- Mo2O5 (molybdenum(V) oxide) [Pnna], O self-interstitial (O_i): ML-r²SCAN with HSE06 band edges (remark: further charges may be stable) donor level (0/+) above E_v 0.98 eV
- Be4MgS5 [P3m1], Be antisite on the S site (Be_S): ML-r²SCAN with HSE06 band edges (remark: further charges may be stable) donor level (0/+) above E_v 2.30 eV
- Sr2ScGaO5 [Cmc21], Si on Ga's site: ML-r²SCAN with HSE06 band edges (remark: further charges may be stable) donor level (0/+) above E_v 4.74 eV
- SrSi6ON8 [Imm2], N vacancy (V_N): ML-r²SCAN with HSE06 band edges (remark: further charges may be stable) donor level (0/+) above E_v 3.65 eV
- AlInAs2 [R3m], substitutional vanadium impurity at the Al site: ML-HSE06 (remark: further charges may be stable) donor level (0/+) above E_v 0.01 eV
- SnZnLa2Se5 [Cmc21], substitutional Zr impurity at the La site (Zr_La): ML-DD-RSH-CAM (remark: further charges may be stable) donor level (0/+) above E_v 1.05 eV
- Zn2GeSnN4 [I-4], substitutional P impurity at the Sn site (P_Sn): ML-DD-RSH-CAM (remark: further charges may be stable) donor level (0/+) above E_v 2.32 eV
- C18H13BrO2S [P21], H vacancy (V_H): ML-r²SCAN with HSE06 band edges (remark: further charges may be stable) donor level (0/+) above E_v 0.65 eV